BaTeO3 [P21/c]; ML-r2SCAN+rVV10; electron effective mass m* 1.85 m_e
RbCsMg₂P₂ [P4mm, #99]; ML-r2SCAN+rVV10; electron effective mass m* 0.30 m_e
KPr(SO4)2 [P-1]; ML-r²SCAN; electron effective mass m* 6.2 m_e
Na₂Zr₇N₁₀ [C2/m, #12]; ML-r²SCAN; electron effective mass m* 0.79 m_e
KCr(IO₃)₄ [C2, #5]; ML-r²SCAN; electron effective mass m* 3.5 m_e
CoGa₂Se₂Te₂ [C2, #5]; ML-r2SCAN+rVV10; electron effective mass m* 1.85 m_e
CaMg₄O₅ [I4/m, #87]; ML-r²SCAN; electron effective mass m* 0.39 m_e
PbIn₆Cl₈ [R3̄, #148]; ML-r2SCAN+rVV10; electron effective mass m* 0.88 m_e
IrO(OH) [Pmn2₁, #31]; ML-r2SCAN+rVV10; electron effective mass m* 1.02 m_e
C2Br12N6O6S2Sn [Fdd2]; ML-r2SCAN+rVV10; electron effective mass m* 6.1 m_e
CaY₂Se₄ [I4̄2d, #122]; ML-r2SCAN+rVV10; electron effective mass m* 0.78 m_e
FeAg₄BiSb₄Pb₃S₁₄ [Pmc2₁, #26]; ML-r²SCAN; electron effective mass m* 3.1 m_e
Rb₃CeAs₂Se₈ [P2₁/c, #14]; ML-r2SCAN+rVV10; electron effective mass m* 2.06 m_e
In₈Cu₆Si₁₃Ag₂Se₁₈ [P1, #1]; ML-r²SCAN; electron effective mass m* 0.216 m_e
AlGe3N5 [Pna21]; ML-r2SCAN+rVV10; electron effective mass m* 0.29 m_e
La2WO6 [P2/c]; ML-r²SCAN; electron effective mass m* 4.3 m_e
UB6O12 [R-3]; ML-r2SCAN+rVV10; electron effective mass m* 40 m_e
Cs2NaNiH5 [P-4m2]; ML-r²SCAN; electron effective mass m* 0.92 m_e
Rb2Sr3H9NF12 [P-1]; ML-r2SCAN+rVV10; electron effective mass m* 0.63 m_e
Ga₄O₅F₂ [C2/m, #12]; ML-r²SCAN; electron effective mass m* 0.33 m_e
Na7O2At3 [P21/m]; ML-r²SCAN; electron effective mass m* 0.257 m_e
BaTi₆O₁₂ [C2/m, #12]; ML-r2SCAN+U+rVV10; electron effective mass m* 5.9 m_e
CsTi₂Cl₇ [P2/c, #13]; ML-r2SCAN+rVV10; electron effective mass m* 12.7 m_e
Rb₃Bi₂ScSe₆ [C2/m, #12]; ML-r2SCAN+rVV10; electron effective mass m* 0.60 m_e